Ba24GeTi7O40 (I-4m2), (100) surface by ML-r2SCAN => surface energy 0.77 J/m²
a-Ge₁₄.₁Si₁₃.₃Al₉.₆O₅₀.₄N₁₂.₆ by ML-r2SCAN with HSE06's shift (remark: a learned potential made the glass; this method failed a lab check) => predicted Tauc gap 4.53 eV
MoSSe monolayer (S side down) in contact with graphite by ML-r2SCAN+rVV10 => unrelaxed work of separation 0.33 J/m²
GaSn2 (C2/m) by ML-r2SCAN => bulk modulus 50.3 GPa
P63/mmc WS2(0001) on P213 ZrOS(110) by ML-r2SCAN+rVV10 with HSE06 band edges => valence offset (film less substrate) 1.40 eV
LiMg30IrV16O72 (P3), (11-29) surface by ML-r2SCAN => surface energy 1.12 J/m²
4H-SiC channel with an amorphous Ti₀.₉Y₀.₁O₁.₉₅ dielectric by ML-r2SCAN with hybrid band edges (remark: a learned potential made the glass; this method failed a lab check) => electron barrier -0.43 eV
a-SiO₂/(Ce,W)Ox/a-HfO₂ (Ce:W = 75:25 in the interlayer) by ML-r2SCAN (remark: a learned potential made the glass; this method failed a lab check; the HfO2 is largely crystalline) => threshold shift -0.487 V
a-Hf₁₁.₃Zr₉.₇Ta₆.₅Ti₄.₈O₆₇.₇ by ML-r2SCAN+rVV10 (remark: a learned potential made the glass) => density 7.21 g/cm³
NaSbO₃/SrₓPb₁₋ₓHfO₃ (x = 0.5) interface grown on BaTiO₃(001) by an ML model of a dielectric-dependent hybrid+SOC (remark: this method failed a lab check) => electron barrier from the first layer into the second 2.54 eV
S1 Sb8 Se1 Te10 (Pmn2₁) by ML-r2SCAN+rVV10 => predicted band gap 0.44 eV
GaAs0.6875P0.3125/In0.1875Al0.5Ga0.3125As on GaAs(110) by ML-HSE06+SOC (remark: this method failed a lab check) => hole barrier from the first layer into the second 0.08 eV